All values below are estimates from a machine-learned model of what the named method would give, not calculations or measurements. Some random noise has been added.

The table lists the ML-r2SCAN dopant segregation energy (positive if the dopant prefers the semiconductor interior to every interface site) for an extra O atom between lattice sites where amorphous Ga2O3 meets Si3Ge(001) (remark: an idealized interface; a learned potential made the glass) as -1.0 eV.
System: Ti-ended 211 MAX-type Ti2AlN(0001) covered first with B at an areal density of 13.1 nm^-2 and then with Bi(0001) (remark: not checked against measurements); functional: ML-r2SCAN; relaxed separation work (lower of the values for leaving the impurity on the film or on the substrate): 1.2 J/m2.
This section concerns substitutional N on the Ge site at the Ge(001) face beneath a layer of Li (remark: an idealized interface), whose segregation energy (dopant energy at the best interface site minus that inside the semiconductor) in ML-r2SCAN is -4.3 eV.
The ML-HSE06 functional places the pair binding strength (energy by which the neutral pair lies below its separate neutral constituents) for a defect pair in SiGe, ordered as zinc blende (the real alloy is random) with the H_i defect next to Mg occupying one Si site at 1.7 eV.
Q: What is the ML-r2SCAN segregation energy (energy change on moving the dopant from inside the semiconductor to its most stable interface site) for Ag at an interstitial site sitting between the MgPd (relaxed from COD 1538006) film and the Si(111) surface (remark: an idealized interface)? A: about -1.9 eV.
Here the binding energy (drop in energy from two distant neutral defects to one neutral pair) for Se at a site normally held by Si as a nearest neighbour of Zn occupying one Ge site in SiGe, ordered as zinc blende (the real alloy is random) is given by ML-HSE06 as 2.04 eV.
Using ML-HSE06, we find that the interstitial trapping energy for a single Cu interstitial bound to a vacancy decorated with three B on adjacent substitutional sites in Ge (remark: all defects neutral) is 2.8 eV.
